Estimates, from a fitted model

For each compound: ML-estimated energy of formation [eV/atom]; ML-estimated Young's modulus [GPa]; ML-estimated thermal conductivity [W/m·K]
Pb2CCl6: -0.9 22.5 0.60
TlAg9S5: -0.14 34.0 0.219
Zr0.9Y0.1O1.893: -3.8 217 2.98
YB3: -0.62 279 35.6
ZrV3: -0.06 76 13.0
Li2Ta4O11 (R-3c): -3.0 176 3.65
Eu8Co3N9: -1.0 123 3.51
Zr2Tl3Si: -0.38 117 11.2